Properties predicted by machine learning for known or invented materials:

Crystal  Symmetry  Theory  Remark  Estimated electronic band gap [eV]
Sr2Zn2O2TeSe  Cm  ML-hybrid DFT (HSE06)  -  2.69
tetragonal Co4FeS5  P4_2/mmc, tetragonal  ML-hybrid DFT (HSE06)  -  0.80
Cs3AsTe3  P21/c  ML-hybrid DFT (HSE06)  -  1.77
orthorhombic VAcO4  Pnma, orthorhombic  ML-hybrid DFT (HSE06)  -  5.28
monoclinic WLi2Te4O12  C2/c, monoclinic  ML-hybrid DFT (HSE06)  -  4.24
triclinic Sm(PH2CrO3)3·H2O  P-1, triclinic  ML-hybrid DFT (HSE06)  4f levels left out  3.56
monoclinic USc2Na3S6  C2/m, monoclinic  ML-hybrid DFT (HSE06)  -  0.86
orthorhombic BeBa2As2  Ibam, orthorhombic  ML-DD-RSH-CAM with spin-orbit coupling  -  1.13